# Machine-learning estimates for possibly hypothetical materials (not calculations)

ML-r2SCAN+rVV10 gives amorphous (Al₂O₃)₀.₅₆₂(SiO₂)₀.₂₃₄(BaO)₀.₁₀₉(SrO)₀.₀₉₄ (remark: a learned potential made the glass) a ΔEf of -3.21 eV atom⁻¹.

ML-r2SCAN+rVV10 gives amorphous (In₂O₃)₀.₃₁₆(SiO₂)₀.₃₆₈(Ga₂O₃)₀.₁₅₄(SnO₂)₀.₁₆₂ (remark: a learned potential made the glass) a ΔEf of -2.13 eV atom⁻¹.

ML-r2SCAN+rVV10 predicts that amorphous Si₅₃Sb₁₇Se₃₀ (at.%) (remark: a learned potential made the glass) has a ΔEf of -0.03 eV atom⁻¹.

ML-r2SCAN+rVV10 gives amorphous Ir51Mg36Al13 oxynitride with 50% N (remark: a learned potential made the glass) a ΔEf of -1.40 eV atom⁻¹.

ML-r2SCAN+rVV10 predicts that amorphous Zr37Sb39Sr24 (remark: a learned potential made the glass) has a ΔEf of -0.63 eV atom⁻¹.

ML-r2SCAN+rVV10 gives amorphous Si₀.₇₂Al₀.₂₈O₁.₅₂N₀.₂₃ (remark: a learned potential made the glass) a ΔEf of -2.72 eV atom⁻¹.

ML-r2SCAN+rVV10 predicts that amorphous Si₀.₅₅Y₀.₂₅Sr₀.₂O₁.₁₄N₀.₃₆ (remark: a learned potential made the glass) has a ΔEf of -2.83 eV atom⁻¹.

ML-r2SCAN+rVV10 gives Ga₈₁Al₁₂Ta₇ glass (at.%, mass density 2.381 g cm⁻³) (remark: a learned potential made the glass) a ΔEf of 0.13 eV atom⁻¹.

ML-r2SCAN+rVV10 gives amorphous As₃₄Sb₃₄Se₂₅S₇ (at.%) (remark: a learned potential made the glass) a ΔEf of -0.02 eV atom⁻¹.

ML-r2SCAN+rVV10 predicts that amorphous As₃₄Sb₂₅P₃₁S₁₀ (at.%) (remark: a learned potential made the glass) has a ΔEf of 0.11 eV atom⁻¹.

ML-r2SCAN+rVV10 gives amorphous Si70In30 oxide (remark: a learned potential made the glass) a ΔEf of -2.60 eV atom⁻¹.

ML-r2SCAN+rVV10 gives amorphous (ZnO)₀.₅₃(SiO₂)₀.₄₇ (remark: a learned potential made the glass) a ΔEf of -2.36 eV atom⁻¹.

ML-r2SCAN+rVV10 predicts that amorphous Al₅₇Sb₁₃Te₂₆Se₄ (at.%) (remark: a learned potential made the glass) has a ΔEf of -0.26 eV atom⁻¹.

ML-r2SCAN+rVV10 gives amorphous Hf50Si35Ta15 oxide (remark: a learned potential made the glass) a ΔEf of -3.31 eV atom⁻¹.

ML-r2SCAN gives Zr₇₄Na₂₆ glass (at.%) (remark: a learned potential made the glass) a ΔEf of 0.28 eV atom⁻¹.

ML-r2SCAN+rVV10 gives amorphous Ge₁₃As₄₉Se₉S₂₉ (at.%) (remark: a learned potential made the glass) a ΔEf of -0.05 eV atom⁻¹.